formula, space group, system, method, workfunction [eV]
Ho2Rh2C3, C2/m, (011) surface, ML-r2SCAN, 2.95